Estimates, from a fitted model

ML-estimated mean atomic volume [Å³]:
C3CdCl2H10N2S: 11.65
TlNaAl2Te4: 30.3
SnIr2: 15.80
Cs6Gd2Tl2S7: 35.6
KNa2Li4B7O14: 10.28
CsNb2PS10: 25.1
KYb(RuAs)4: 18.93
LiGeP: 18.78
K2Zn6Se7: 25.1
Ba3S2Te [P-3m1]: 35.7
CeH6N2O10: 10.45
Y0.75Dy0.25: 32.5
Ga4Fe2O9: 10.36
Cs2NaMoF6: 17.49
NaAl3GeP2O12: 11.90
NaMgCl3: 22.2
FeH4C6SeBr3N2: 16.36
KGaTe2: 32.2
Dy2Ge3Pd: 20.0
KV9BN3F5: 11.28
Sr4TaGaO8: 14.00
Al0.2Fe0.8AsO4: 12.85
Mn3B [Pnma]: 9.95
Na2MgGe2S6: 23.0